Approximate values: calculated results with some random noise added.

Note that the approximate r2SCAN barrier to long-range migration in three dimensions for interstitial oxygen diffusion in bcc Mo (Im-3m) is 0.1 eV.
Approximate HSE06 | Fe migration by the interstitial mechanism in Y2O3 (Ia-3, bixbyite, charge +3, unpaired electrons: 5) | barrier to long-range migration in three dimensions | 1.6 eV
For the migration energy (Em) parallel to [0 1 0] of the magnesium–vacancy pair moving on the gallium sublattice in β-Ga2O3 (C2/m, q = -4) (remark: The guest and the vacancy have formal charges of one sign, so they may repel, and be kept together only by the definition), approximate HSE06 yields 1.7 eV.
The short answer is that the approximate HSE06 migration energy (Em) parallel to [0 1 0] for interstitial antimony diffusion in rutile GeO2 (P42/mnm, q = +5) is 2.83 eV.
The approximate r2SCAN result for the barrier to long-range migration in three dimensions of interstitial molybdenum diffusion in zinc-blende InP (F-43m, q = +1, unpaired electrons: 5) (remark: The test that the top is a first-order saddle didn't settle) is 1.2 eV.
Turning to the scandium–vacancy pair moving on the zirconium sublattice in monoclinic ZrO2 (P21/c, q = -5) (remark: The guest and the vacancy have formal charges of one sign, so they may repel, and be kept together only by the definition), the approximate r2SCAN migration energy (Em) parallel to [0 0 1] amounts to about 2.3 eV.
Property: barrier to long-range migration in three dimensions; system: interstitial ruthenium diffusion in zinc-blende CdTe (F-43m, q = +2, unpaired electrons: 4) (remark: The search reached its limit of time before it had tried every likely hop, so a lower path is likelier than usual); approximate r2SCAN value: about 0.4 eV.
The predicted barrier to long-range migration in three dimensions for interstitial antimony diffusion in bixbyite In2O3 (Ia-3, q = +5) (remark: In r2SCAN a form with the displaced host atom further from the guest, or the host further rearranged, lies up to 1.4 eV below the lowest compact form), using approximate HSE06, is about 1.6 eV.
If approximate HSE06 is used for interstitial nickel diffusion in orthorhombic Si2N2O (Cmc21, q = +1, unpaired electrons: 1), the resulting migration energy (Em) parallel to [0 0 1] is about 0.19 eV.
What does approximate r2SCAN give for the barrier to long-range migration in three dimensions of the antimony–vacancy pair moving on the silicon sublattice in diamond-cubic Si (Fd-3m, q = +1)? 1.2 eV.
Approximate r2SCAN migration energy (Em) parallel to [0 0 1] for interstitial titanium diffusion in orthorhombic Si2N2O (Cmc21, q = +2, unpaired electrons: 2): 0.7 eV.
The approximate r2SCAN barrier to long-range migration in three dimensions for interstitial phosphorus diffusion in zinc-blende ZnS (F-43m, q = -1) is 0.54 eV.
Density functional theory with approximate HSE06 puts the barrier to long-range migration in three dimensions for interstitial gold diffusion in ordered zinc-blende Si0.5Ge0.5 (F-43m, q = -1) at 0.31 eV.
Q: What is the approximate r2SCAN migration energy (Em) parallel to [0 0 1] for interstitial zinc diffusion in β-Si3N4 (P63/m, q = 0)? A: about 0.1 eV.
